{"formula": "AsCs3S4", "sg": "Pnma", "case": "(013) surface", "xc": "ML-r²SCAN+rVV10", "surface energy [J/m²]": 0.30}
{"formula": "Gd4O4Se5V3", "sg": "R-3m", "xc": "ML-HSE06 hybrid DFT", "electronic permittivity": 6.49}
{"formula": "InP(100) (F-43m) deposited on SrHCl(001) (P4/nmm), coincidence cell 2", "xc": "ML-r²SCAN+rVV10 with HSE06 band edges", "valence offset (film less substrate) [eV]": 2.00}
{"formula": "AgCdF6Ga", "sg": "P-31c", "xc": "ML-r2SCAN meta-GGA", "bulk modulus [GPa]": 52}
{"formula": "Co2Fe8Ge", "sg": "P-1", "xc": "ML-r2SCAN meta-GGA", "plasma frequency [eV]": 4.75}
{"formula": "PbZrO3/Ba0.5Sr0.5ZrO3 on Sr0.5Pb0.5TiO3(001)", "xc": "an ML model of a dielectric-dependent hybrid + spin-orbit coupling", "remark": "this method failed a lab check", "hole barrier from the first layer into the second [eV]": 1.29}
{"formula": "HgNa2SnTe4", "sg": "I-4", "case": "neutral tellurium vacancy, Te-rich", "xc": "ML-r²SCAN+rVV10", "formation energy [eV]": 1.32}
{"formula": "La0.5Y0.5Al0.25Sc0.75O3/Ba0.5Pb0.5HfO3 on SrTiO3(001)", "xc": "an ML model of a dielectric-dependent hybrid + spin-orbit coupling", "remark": "this method failed a lab check", "electron barrier from the first layer into the second [eV]": -2.13}
{"formula": "Al2GeMgP4", "sg": "I-42m", "case": "(101) surface", "xc": "ML-r2SCAN meta-GGA", "ionization energy [eV]": 5.38}
{"formula": "CoAl(110) coating on YOF(0001)", "xc": "ML-r²SCAN+rVV10", "remark": "this method failed a lab check", "work of separation [J/m²]": 0.40}
{"formula": "monolayer PtTe2 on As(01-12)", "xc": "ML-r²SCAN+rVV10 with HSE06 band edges", "remark": "this method failed a lab check", "electron barrier [eV]": 0.56}
{"formula": "Ce3O3N2", "sg": "Cm", "case": "N vacancy, in the growth that favours it most", "xc": "ML-r²SCAN with HSE06 band edges", "remark": "further charges may be stable", "formation energy with Fermi level in mid gap [eV]": 0.06}
{"formula": "amorphous Ag21Sb79", "xc": "ML-r²SCAN+rVV10", "remark": "a learned potential made the glass", "formation energy [eV/atom]": 0.14}
{"formula": "SrMgCdP2", "sg": "P21/c", "case": "(111) surface, from the bulk band edges", "xc": "ML-HSE06 hybrid DFT", "ionization energy [eV]": 4.09}
{"formula": "Ag2BaSSe3Si", "sg": "I-4", "case": "interstitial sulfur", "xc": "ML-HSE06 hybrid DFT", "remark": "further charges may be stable", "transition level above valence band (0/-1) [eV]": 0.65}
{"formula": "CaBi2Te5", "sg": "Pbca", "xc": "ML-r²SCAN+rVV10", "bulk modulus [GPa]": 31.7}
{"formula": "film of Ho(10-10) (P63/mmc) on TiSi2(010) (Cmcm)", "xc": "ML-r²SCAN+rVV10", "remark": "this method failed a lab check", "work of separation [J/m²]": 3.65}
{"formula": "a-SiO2/a-HfO2 interface with Ta–Dy oxide interlayer (cation ratio 50:50)", "xc": "ML-r2SCAN meta-GGA", "remark": "a learned potential made the glass; this method failed a lab check; the HfO2 is largely crystalline", "threshold shift [V]": -0.175}
{"formula": "Ga2Mn3O12Si3 garnet", "xc": "ML-r²SCAN+U", "shear modulus [GPa]": 82}
{"formula": "amorphous Si47Sr27Hf26 oxynitride with 34% N", "xc": "ML-r²SCAN+rVV10", "remark": "a learned potential made the glass", "formation energy [eV/atom]": -2.61}
{"formula": "Bi3O6Sc", "sg": "C2/c", "xc": "ML-HSE06 hybrid DFT", "estimated band gap [eV]": 3.31}
{"formula": "CaFe4Ge4Y", "sg": "P4/mmm", "xc": "ML-r2SCAN meta-GGA", "estimated band gap [eV]": 0.00}
{"formula": "amorphous S17Ga13Se53As17", "xc": "ML-r²SCAN+D3", "remark": "a learned potential made the glass", "estimated gap without tail states [eV]": 1.48}
{"formula": "bilayer PdTeS", "xc": "ML-r²SCAN+rVV10", "remark": "this method failed a lab check", "work of separation [J/m²]": 0.546}
{"formula": "Ag2SSnTe2", "sg": "Cmc21", "case": "(010) surface, from the bulk band edges", "xc": "ML-HSE06 hybrid DFT", "ionization energy [eV]": 5.43}
{"formula": "Hf3ZrCN3", "sg": "Pm-3m", "case": "(110) surface", "xc": "ML-RPBE", "adsorption energy of N by RPBE [eV]": -0.27}
{"formula": "junction between GaAs and Al0.375Ga0.625As0.4375P0.5625 on a (110) GaAs substrate", "xc": "ML-HSE06 + spin-orbit coupling", "remark": "this method failed a lab check", "hole barrier from the first layer into the second [eV]": 0.40}
{"formula": "Al2HfPd5", "sg": "Immm", "xc": "ML-r2SCAN meta-GGA", "shear modulus [GPa]": 61}
{"formula": "Cr2S4Se2V", "sg": "C2/m", "xc": "ML-r2SCAN meta-GGA", "bulk modulus [GPa]": 39.6}
{"formula": "NSr2", "sg": "R-3m", "xc": "ML-r2SCAN meta-GGA", "phonon-limited resistivity at 300 K [μΩ cm]": 12.3}
{"formula": "CaAl2 on top of 4H-SiC(0001)", "xc": "ML-r²SCAN with HSE06 band edges", "remark": "this method failed a lab check", "electron barrier [eV]": 1.18}
{"formula": "junction between YGa0.75Lu0.25O3 and PbTiO3 on a (001) K0.5Ag0.5Ta0.75Sb0.25O3 substrate", "xc": "an ML model of a dielectric-dependent hybrid + spin-orbit coupling", "remark": "this method failed a lab check", "electron barrier from the first layer into the second [eV]": -2.48}